Estimated by a model fitted to DFT

| Crystal | Theory | Remark | Ideal work of separation [J/m^2] |
|---|---|---|---|
| Fm-3m Li2Te(111) on Cmc21 Sr2Nb2O7(010) | ML-r2SCAN+rVV10 | - | 0.7 |
| AuSn4 (001) [Ccce] on YCuO2 (10-10) [P6_3/mmc] | ML-r2SCAN+rVV10 | this method failed a lab check: work of separation | 0.6 |
| Pb (001) on top of Ta3N5 (110) | ML-r2SCAN+rVV10 | this method failed its lab check | 0.6 |
| Fm-3m Rh(100) on Fm-3m Au(100) | ML-r2SCAN+rVV10 | - | 3.5 |
| Cmce Ga(001) on P6/mmm YB2(11-20) | ML-r2SCAN+rVV10 | - | 2.4 |
| P63/mmc Co(10-10) on Imma BaAg2(011) | ML-r2SCAN+rVV10 | - | 2 |
| SrHg (110) [Pm-3m] on LaCrO3 (100) [Pnma] | ML-r2SCAN+rVV10 | this method failed a lab check: work of separation | 1.8 |
| R-3m Ba3P2O8(0001) on F-43m GaP(110) | ML-r2SCAN+rVV10 | - | 0.3 |
| Bi (0001) on top of ZrO2-terminated BaZrO3 (001) | ML-r2SCAN+rVV10 | this method failed a lab check: a work of adhesion's change between two substrates | 0.4 |
| K2PtCl6 (100) [Fm-3m] on SiO2 (001) [P4_12_12] | ML-r2SCAN+rVV10 | - | 1.2 |
| TiSi (110) [Pnma] on Pd (110) [Fm-3m] | ML-r2SCAN+rVV10 | - | 3.9 |
| MoS2 (0001) [P6_3/mmc] on GaPO4 (10-10) [P3_121] | ML-r2SCAN+rVV10 | - | 0.2 |
| MoSi2 (001) [I4/mmm] on LaScO3 (100) [Pnma] | ML-r2SCAN+rVV10 | this method failed a lab check: work of separation | 1.9 |
| W2C (101) [Pbcn] on CaO2H2 (0001) [P-3m1] | ML-r2SCAN+rVV10 | this method failed a lab check: work of separation | 0.9 |
| InGaN2 (100) [Pmc2_1] [wurtzite (11-20)] on MgAl2O4 (100) [Fd-3m] | ML-r2SCAN+rVV10 | - | 3.2 |
| MoO2 (101) [P4_2/mnm] on InN (10-10) [P6_3mc] | ML-r2SCAN+rVV10 | this method failed a lab check: work of separation | 1.3 |
| PtCoO2 (0001) [R-3m] on ZrSi (001) [Cmcm] | ML-r2SCAN+rVV10 | - | 5.8 |
| SrHBr (001) [P4/nmm] on BeO (10-10) [P6_3mc] | ML-r2SCAN+rVV10 | - | 0.6 |
| YCu5 (10-10) [P6/mmm] on Cu3Al (021) [Pmmn] | ML-r2SCAN+rVV10 | - | 2.9 |
| TaSi2 (10-10) [P6_422] on Ir2P (100) [Fm-3m] | ML-r2SCAN+rVV10 | - | 5.3 |
| NdTe (100) [Fm-3m] on CuGaS2 (110) [I-42d] | ML-r2SCAN+rVV10 | this method failed a lab check: work of separation | 1 |
| Nb5Se4 (100) [I4/m] on CdCl2 (0001) [R-3m] | ML-r2SCAN+rVV10 | this method failed a lab check: work of separation | 0.1 |
| I4/m Ba2CaWO6(110) on I41/amd BaCu2O2(001) | ML-r2SCAN+rVV10 | - | 2 |
| Pm-3n V3Sb(110) on Pm-3m TaIr3(110) | ML-r2SCAN+rVV10 | - | 6.9 |
| Fm-3m Pd(111) on Im-3m Na(100) | ML-r2SCAN+rVV10 | - | 1.9 |
| Nb5N6 (10-10) [P6_3/mcm] on ZrMo2 (100) [Fd-3m] | ML-r2SCAN+rVV10 | - | 4.7 |
| Ti3SiC2 (0001) [P6_3/mmc] on PbTiO3 (100) [Pm-3m] | ML-r2SCAN+rVV10 | this method failed a lab check: work of separation | 3.4 |
| Nb3Se4 (11-20) [P6_3/m] on PdSi (101) [Pnma] | ML-r2SCAN+rVV10 | - | 1 |
| P6/mmm ScB2(10-11) on Fm-3m Li2O(111) | ML-r2SCAN+rVV10 | this method failed a lab check: work of separation | 0.9 |
| Co2AlSi2 (0001) [P-3m1] on V3Ge (111) [Pm-3n] | ML-r2SCAN+rVV10 | - | 4.7 |
| Ti (10-11) [P6_3/mmc] on AlGaN2 (100) [Pmc2_1] [wurtzite (11-20)] | ML-r2SCAN+rVV10 | this method failed a lab check: work of separation | 3.5 |
| P63/mmc Tb(0001) on Cmcm Hf3AlN(010) | ML-r2SCAN+rVV10 | - | 3.2 |